Estimated by a model fitted to DFT

Formula & Symmetry & Case & Method & Result \\
\hline
wurtzite AlN & - & interstitial N atom with a single Fe interstitial as its nearest neighbour & surrogate HSE06 & binding energy of the complex formed via Fe_i(+1) + N_i(+1) → Fe_i–N_i(+2) 0.51 eV \\
2H-WS2 & - & first-neighbour pair formed by In substituting for W and an interstitial Fe atom & surrogate HSE06 & binding energy (positive if they attract) (Fermi level at the conduction band's bottom) 0.87 eV \\
diamond cubic Si & Fd-3m & interstitial K next to interstitial Ni & ML-HSE06 & complex binding energy for total charge +1 0.04 eV \\
2H-WSe2 & - & complex of one F atom in an interstitial position and one Te atom in place of a host Se atom at nearest-neighbour separation & ML-estimated HSE06 & binding energy (positive if they attract) (between neutral defects) 0 eV \\
4H-SiC & - & Au on Si's site next to F on C's site & ML-HSE06 & binding energy for all-neutral constituents 5.43 eV \\
wurtzite GaN & P63mc & manganese atom occupying a gallium site next to titanium on the gallium site & surrogate HSE06 & energy gain upon Mn_Ga(0) + Ti_Ga(+1) → Mn_Ga–Ti_Ga(+1) 0.2 eV \\
BN & F-43m & Li_i interstitial beside chlorine at a nitrogen site & estimated HSE06 & charge-conserving binding energy for Cl_N(+2) + Li_i(+1) → Cl_N–Li_i(+3) -1.52 eV \\
rutile TiO2 & - & Hf_Ti-V_Ti pair & ML-predicted HSE06 & binding energy (positive if they attract) (Hf_Ti(0) + v_Ti(-4) → Hf_Ti–v_Ti(-4)) -0.04 eV \\
CaF2 & Fm-3m & Zr substituting for Ca adjacent to the Na-on-Ca substitution & ML-predicted HSE06 & binding energy associated with Na_Ca(-1) + Zr_Ca(+2) → Na_Ca–Zr_Ca(+1) 0.97 eV \\
corundum (Al2O3) & - & C on Al's site next to P on Al's site & ML-estimated HSE06 & binding energy (positive if they attract) (between neutral defects) 2.81 eV \\
CuAu-I ordered InGaAs2 & P-4m2 & Sn on the In site next to W at a Ga site, an ordered alloy & estimated HSE06 & fixed-charge binding energy for Sn_In(+1) + W_Ga(+1) → Sn_In–W_Ga(+2) -0.26 eV \\
C & Fd-3m & extra, interstitial chlorine atom beside potassium in place of one carbon atom & estimated HSE06 & fixed-charge binding energy (q = 0) 4.32 eV \\
α-quartz SiO2 & - & lithium atom at an interstitial site beside an oxygen vacancy & estimated HSE06 & association energy for v_O(0) + Li_i(0) → v_O–Li_i(0) 1.42 eV \\
litharge-type SnO & - & first-neighbour pair formed by the V_O defect and Mn at an interstitial site & surrogate HSE06 & charge-conserving binding energy for v_O(+1) + Mn_i(+2) → v_O–Mn_i(+3) 0.93 eV \\
quartz-type GeO2 & - & copper atom at an interstitial site next to interstitial nickel & estimated HSE06 & fixed-charge binding energy (q = +1) 0.38 eV \\
zinc-blende GaAs & F-43m & single Sc atom replacing Ga with one In atom in place of a host Ga atom as its nearest neighbour & ML-HSE06 & binding energy evaluated at mid-gap -0.01 eV \\